ML estimates for known or invented materials (not simulated directly).

compound	theory	remark	mass per unit volume [g/cm3]
amorphous Sc0.63B0.37Ox	ML-r2SCAN+rVV10	a learned potential made the glass	3.27
amorphous silicon aluminum oxynitride (Si0.8Al0.2O0.551N0.899)	ML-r2SCAN+rVV10	a learned potential made the glass	2.91
amorphous S61Zn27Hf12 oxide	ML-r2SCAN+rVV10	a learned potential made the glass	3.87
amorphous Al0.65B0.26Ge0.09	ML-r²SCAN	a learned potential made the glass	3.60
amorphous Zr60Hf27Ti13 oxide	ML-r2SCAN+rVV10	a learned potential made the glass	6.43
amorphous Ni64Sc36 oxynitride with 43% N	ML-r2SCAN+rVV10	a learned potential made the glass	4.96
amorphous Te0.55Se0.41Nb0.04	ML-r2SCAN+rVV10	a learned potential made the glass	5.24
amorphous Sn78Si12S10 oxide	ML-r2SCAN+rVV10	a learned potential made the glass	5.61